Surrogate-model predictions for real and hypothetical materials (not first-principles results):

ML-r2SCAN predicts that Sc9Te8PAuO2 (No. 160) has a quasi-static Q_LSPR (−ε_1/ε_2) at 633 nm of 0.0.

ML-r2SCAN gives Al5SiAs4 (No. 160) an intensity reflection coefficient at 633 nm of 23 %.

ML-r2SCAN+U predicts that MnTiTcO6 (P42nm) has a v_t of 4.4 km/s.

ML-r2SCAN gives LiAgRuS (No. 123) an interband part of Im ε(ω) at a photon energy of 0.75 eV of 17.

ML-HSE06 gives NH4Bi(HCO2)Cl2 (No. 15) a double refraction of 0.12.

ML-r2SCAN predicts that Ca3Pd2Ti9 (No. 71) has an rms electron group velocity at E_F of 1.9 ×10⁵ m/s.

ML-r2SCAN gives Mn2Al9Sn (No. 123) a total magnetic moment per atom of 0.00 μB per atom.

ML-r2SCAN and r2SCAN+rVV10 predicts that Cd3Sb2HBrO7 (No. 12) has an index of refraction (n) of 2.1.